However they are worded, all statements below give machine-learned estimates of the named method's results, not calculations or measurements. Some random noise has been added.

The defect-defect binding energy obtained with ML-predicted HSE06 for Mo at an interstitial site as a nearest neighbour of an extra Cr atom between lattice sites in bulk 2H-MoS2 (remark: all defects neutral) is about 1.8 eV.
The ML-predicted r2SCAN number for the interface segregation energy of TaPd2 on Ge(110) with the Ta interstitial at the interface (remark: an idealized interface) is about -3.2 eV.
For a system consisting of the Nb interstitial held at a single Sb2V defect in Si (Fd-3m), the ML-predicted HSE06 capture energy (drop in energy on adding one neutral interstitial to the neutral cluster) is 2.0 eV.
For reference, the ML-predicted HSE06 defect-pair binding energy for the W_i defect with B occupying one Si site as its nearest neighbour in silicon (remark: all defects neutral) is about 1.4 eV.
For substitutional Be on the Si site at the Si(111) face beneath a layer of Os (remark: an idealized interface), the segregation energy per dopant atom expected from ML-predicted r2SCAN is about -2.3 eV.
Modelling LaCu2 on Si(111) with a substitutional Ge atom at the interface (remark: an idealized interface) with ML-predicted r2SCAN, one finds that the segregation energy (negative when the best interface site is more stable than a site inside the semiconductor) is about -0.5 eV.
If ML-predicted r2SCAN is used for the Se-on-Si substitution in the interfacial region of NiZn/Si(001) (remark: an idealized interface), the resulting segregation energy (energy change on moving the dopant from inside the semiconductor to its most stable interface site) is -1.35 eV.
Next is substitutional Ge in the interfacial region of ScCu/Si(001) (remark: an idealized interface), where ML-predicted r2SCAN puts the best-site segregation energy (interface minus semiconductor interior) at -0.2 eV.
In ML-predicted HSE06, the incremental binding energy (separate cluster and interstitial minus the combined complex, all neutral) associated with silicon containing an interstitial Cu atom attached to the dopant-decorated vacancy Te3V is 2.3 eV.
Next is interstitial Pt at the interface of V3Ge on SiGe(001) (remark: an idealized interface), where ML-predicted r2SCAN puts the segregation energy per dopant atom at -3.1 eV.
Result for an interstitial S atom directly beside an interstitial Zn atom in Ge (remark: all defects neutral), ML-predicted HSE06 level, binding energy: 0.9 eV.
For the pairwise binding energy for Ge at a site normally held by B directly beside the Au_i defect in BN (P63/mmc) (remark: all defects neutral), the ML-predicted HSE06 value is 3.89 eV.
Note on Cu(111) on rock salt-type LiF(110) with O at 13.4 atoms per nm² between them (remark: this method failed a lab check: a work of adhesion's change between two substrates): separation energy per unit area (after relaxation, impurity kept on the side that minimizes the energy) with ML-predicted r2SCAN+rVV10 is about 0.7 J/m².
For 4H-SiC with a single Co interstitial sitting right next to W at an interstitial site, the pairing energy (isolated neutral defects minus neutral pair, positive if bound) expected from ML-predicted HSE06 is 2.0 eV.
